1. La2Ga4SbAs3 (P-4m2): ML-r²SCAN estimated E_gap 0.00 eV
2. rhombohedral Ba2BiO6Ta: ML-r²SCAN ε(0) 79
3. FeOsNiPt (Cmm2): ML-r²SCAN plasma energy ħω_p 3.72 eV
4. a-Fe70B20Ti10: ML-r²SCAN (remark: a learned potential made the glass) formation energy per atom -0.02 eV per atom
5. P-3m1 SnSe2(0001) on C2/m P2Te3(001): ML-r2SCAN+rVV10 with HSE06 band edges barrier height for holes going from SnSe2 to P2Te3 -0.98 eV
6. O8PbPu3 (P4/mmm, tetragonal): ML-HSE06 estimated E_gap 1.88 eV
7. Sn3SSe2 (P3m1), neutral S vacancy, S-rich: ML-r2SCAN+rVV10 formation energy E_f 2.23 eV
8. Zr (P6_3/mmc, hexagonal), dilute solid solution of selenium: ML-r²SCAN solution enthalpy referenced to the pure solute element -1.16 eV
9. (151)-oriented GeMo5 surface (Cmmm, orthorhombic): ML-PBEsol γ_surf 2.70 J m-2
10. As3GaSr3 (Cmce, orthorhombic): ML-r2SCAN+rVV10 effective hole mass 0.76 m0
11. MgBr2S4 (Fd-3m), at 300 K: ML-r²SCAN κ_L (isotopically pure) 1.50 W/(m·K)
12. (11-24)-oriented AuSi surface (P6_3/mmc, hexagonal): ML-r²SCAN γ_surf 0.53 J m-2
13. P4_2/mnm GeO2(110)/F-43m GaSb(110) heterojunction: ML-r2SCAN+rVV10 with HSE06 band edges barrier height for holes going from GeO2 to GaSb -3.23 eV
14. V2Ga5–GaN(000-1) interface: ML-r²SCAN γ_int 1.39 J m-2
15. GaN covered by amorphous Mg0.7Al0.3O0.84N0.21: ML-r2SCAN with hybrid band edges (remark: a learned potential made the glass; this method failed a lab check) barrier height for electrons going from GaN to Mg0.7Al0.3O0.84N0.21 0.91 eV
16. Ga2S4Zn (Cc, monoclinic): ML-HSE06 estimated E_gap 3.25 eV
17. Pm-3m CsBr(110) on P-3m1 SnS2(0001): ML-r2SCAN+rVV10 with HSE06 band edges barrier height for holes going from CsBr to SnS2 0.94 eV
18. Na2NbO12PSi2Ti (Cc, monoclinic): ML-PBE0 ε(0) 14.3
19. Ga0.125In0.875As/In0.125Al0.75Ga0.125As0.625Sb0.375 grown on GaSb(001): ML-HSE06 + spin-orbit coupling (remark: this method failed a lab check) barrier height for electrons going from In0.875Ga0.125As to In0.125Al0.75Ga0.125As0.625Sb0.375 1.08 eV
20. Pt(111) on KMgF3(110) (cubic perovskite structure): ML-r2SCAN+rVV10 (remark: this method failed a lab check) work of separation (WoS) 0.55 J m-2
21. CuGa3Mn2 (P4/mmm, tetragonal): ML-r²SCAN plasma energy ħω_p 4.48 eV
22. CsOH·4H2O (P21/c), (11-1) surface, from the bulk band edges: ML-r2SCAN+rVV10 ionization potential 6.12 eV
23. C4H8Cl3MnN (Cmc21): ML-HSE06 estimated E_gap 5.16 eV
24. (0001)-oriented PbRb3SbSe9Tb3 surface (R-3, rhombohedral), from the bulk band edges: ML-r2SCAN+rVV10 (remark: 4f levels left out) ionization potential 2.75 eV